Estimates, from a fitted model

# ML-estimated electron effective mass [m0]; ML-estimated atomic volume [Å³]; ML-estimated formation enthalpy [eV/atom]; ML-estimated Debye characteristic temperature [K]; ML-estimated highest phonon frequency [THz]
GeTe0.94Se0.06 is 0.174, 27, -0.21, 215, 4.72
bismuth selenide chloride is 0.382, 27, -0.67, 149, 6.81
Ca1.45In0.88Sc0.22Si0.45O4 (Fd-3m) is 0.447, 12.7, -2.95, 502, 25.5
Pb0.47Sn0.53Se is 0.078, 28, -0.46, 185, 2.04
Bi5Sn3AgSe14 is 0.214, 27, -0.35, 173, 6.05